Machine-learning estimates, not calculations

a Zn2SnO4(001) (Imma) [spinel (100)]/SrS2(001) (I4/mcm) stack was studied in ML-r²SCAN+rVV10, where its work of separation equals 1.11 J/m². Within ML-r²SCAN+rVV10, a RuO2(100) (P42/mnm)/CaS(100) (Fm-3m) stack (remark: this method failed a lab check: work of separation) is found to have a work of separation of 0.67 J/m². a KPrO2(0001) (R-3m)/SrMg2N2(0001) (P-3m1) stack was studied in ML-r²SCAN+rVV10, where its work of separation equals 0.45 J/m². Within ML-r²SCAN+rVV10, Pnma LaFeO3(100) on R-3m NaLuS2(10-14) is found to have a work of separation of 0.92 J/m². a Ni3S2(01-12) (R32)/CoGe2(111) (Cmce) stack was studied in ML-r²SCAN+rVV10, where its work of separation equals 2.4 J/m². a Pd(110) (Fm-3m)/WSi2(001) (I4/mmm) stack was studied in ML-r²SCAN+rVV10, where its work of separation equals 4.7 J/m². Within ML-r²SCAN+rVV10, an Au(110) (Fm-3m)/Ag(111) (Fm-3m) stack is found to have a work of separation of 2.26 J/m². Within ML-r²SCAN+rVV10, a MoO2(100) (P42/mnm)/SrBi2Ta2O9(100) (Cmc21) stack (remark: this method failed a lab check: work of separation) is found to have a work of separation of 1.3 J/m². Pm-3m TiIr3(110) on R-3m KPrO2(10-14) was studied in ML-r²SCAN+rVV10 (remark: this method failed a lab check: work of separation), where its work of separation equals 1.37 J/m². a RbNdS2(0001) (R-3m)/HfO2(101) (P42/nmc) stack was studied in ML-r²SCAN+rVV10, where its work of separation equals 0.26 J/m². Within ML-r²SCAN+rVV10, P63/mmc Ru2B3(10-11) on P6/mmm TiB2(10-11) is found to have a work of separation of 4.7 J/m². Within ML-r²SCAN+rVV10, an Y2BiO2(101) (I4/mmm)/Co(100) (Fm-3m) stack is found to have a work of separation of 1.56 J/m². Within ML-r²SCAN+rVV10, a Cu3Au(111) coating on rock salt-type ZrN(110) (remark: this method has passed no lab check, and failed one on pairs that react) is found to have a work of separation of 2.76 J/m². a TaSb2(001) (C2/m)/Na3OCl(110) (Pm-3m) stack was studied in ML-r²SCAN+rVV10 (remark: this method failed a lab check: work of separation), where its work of separation equals 0.96 J/m². Within ML-r²SCAN+rVV10, a CuAu(001) (P4/mmm)/GeSb2Te4(0001) (R-3m) stack (remark: this method failed a lab check: work of separation) is found to have a work of separation of 1.39 J/m². Pm-3n V3Sn(110) on Pnma Co2Si(100) was studied in ML-r²SCAN+rVV10, where its work of separation equals 6.21 J/m². Within ML-r²SCAN+rVV10, Fd-3m LaPt2(111) on P-62m Pd2Si(11-21) is found to have a work of separation of 2.98 J/m². Within ML-r²SCAN+rVV10, a LaMg3(100) (Fm-3m)/RhSi(100) (P213) stack is found to have a work of separation of 2.5 J/m². Within ML-r²SCAN+rVV10, Immm V3B4(110) on I4/mmm Pt2Si(101) is found to have a work of separation of 3.1 J/m². a ScB2(0001) (P6/mmm)/TiRu(111) (Pm-3m) stack was studied in ML-r²SCAN+rVV10, where its work of separation equals 5.31 J/m². Within ML-r²SCAN+rVV10, a Mg2PN3(100) (Cmc21)/CdCN2(01-12) (R-3m) stack is found to have a work of separation of 1.24 J/m². a PtSe2(0001) (P-3m1)/NdGa2(10-11) (P6/mmm) stack was studied in ML-r²SCAN+rVV10, where its work of separation equals 1.15 J/m². a LaRh2(110) (Fd-3m)/Yb(110) (Fm-3m) stack was studied in ML-r²SCAN+rVV10, where its work of separation equals 2.48 J/m². Within ML-r²SCAN+rVV10, a LaBi(100) (Fm-3m)/Pd4Se(001) (P-421c) stack is found to have a work of separation of 2.31 J/m². Within ML-r²SCAN+rVV10, a Ti3Se4(10-10) (P63/m)/ScAlO3(100) (Pnma) stack (remark: this method failed a lab check: work of separation) is found to have a work of separation of 1.47 J/m². Within ML-r²SCAN+rVV10, Fm-3m Ag(110) on Pnma SrGd2O4(001) (remark: this method failed a lab check: work of separation) is found to have a work of separation of 0.91 J/m². Within ML-r²SCAN+rVV10, Pmmn Ag3Sn(001) on I41md TaP(101) is found to have a work of separation of 2 J/m². Fm-3m ScSe(100) on P63/mmc La(0001) was studied in ML-r²SCAN+rVV10, where its work of separation equals 1.35 J/m². Within ML-r²SCAN+rVV10, a ScAlN2(010) (Pmc21) [wurtzite (10-10)]/BaHI(001) (P4/nmm) stack is found to have a work of separation of 0.43 J/m². Within ML-r²SCAN+rVV10, a TaTe2(20-1) (C2/m)/SrPd5(0001) (P6/mmm) stack is found to have a work of separation of 1.7 J/m². a NbAu2(10-10) (P6/mmm)/ScGe(010) (Cmcm) stack was studied in ML-r²SCAN+rVV10, where its work of separation equals 2.98 J/m². Within ML-r²SCAN+rVV10, a Pt(110) (Fm-3m)/SiC(110) (F-43m) stack (remark: this method failed a lab check: work of separation) is found to have a work of separation of 3.83 J/m².